RhSbP [P21/c] by ML-r2SCAN shifted to the HSE06 gap => photon energy hν at the 1 per micron onset of direct absorption 1.10 eV
lithium cadmium plutonium bromide (Li2CdPuBr8) [P-1] by ML-r2SCAN+rVV10 shifted to the HSE06 gap => photon energy hν at the 1 per micron onset of direct absorption 1.89 eV
Ti2H9AgAl2O2 [P21/c] by ML-r2SCAN+rVV10 shifted to the HSE06 gap => photon energy hν at the 1 per micron onset of direct absorption 1.92 eV
radium thallium bismuth oxide (Ra2TlBiO6) [Amm2] by ML-r2SCAN shifted to the HSE06 gap => photon energy hν at the 1 per micron onset of direct absorption 1.30 eV
Pr3Ce2K10Sb5S20 [P4/n] by ML-r2SCAN shifted to the HSE06 gap => photon energy hν at the 1 per micron onset of direct absorption 3.09 eV
Al5Cd4B3Te3S13 [P1] by ML-r2SCAN+rVV10 shifted to the HSE06 gap => photon energy hν at the 1 per micron onset of direct absorption 3.26 eV
RaSnF4 [P4/nmm] by ML-r2SCAN+rVV10 shifted to the HSE06 gap => photon energy hν at the 1 per micron onset of direct absorption 4.53 eV
sodium copper iron oxide (NaCu2FeO4) [I-42m] by ML-r2SCAN shifted to the HSE06 gap => photon energy hν at the 1 per micron onset of direct absorption 3.02 eV
ordered KSr0.5Ca0.5Bi [P-3m1] by ML-r2SCAN shifted to the HSE06 gap+SOC => photon energy hν at the 1 per micron onset of direct absorption 0.80 eV
SrLa5Eu2IO10 [Pnn2] by ML-r2SCAN shifted to the HSE06 gap => photon energy hν at the 1 per micron onset of direct absorption 1.76 eV
SeO3 (selenium(VI) oxide) [R-3c] by ML-r2SCAN shifted to the HSE06 gap => photon energy hν at the 1 per micron onset of direct absorption 2.79 eV
TlCo2F9 [C2] by ML-r2SCAN+U shifted to the HSE06 gap => photon energy hν at the 1 per micron onset of direct absorption 4.17 eV